ML estimates (not simulated directly):

1L ZrSe2/Ti2CCl2 interface; ML-r²SCAN+rVV10; unrelaxed W_sep 0.24 J m-2
monolayer BiOBr on Zr(0001); ML-r²SCAN+rVV10; unrelaxed W_sep 1.59 J m-2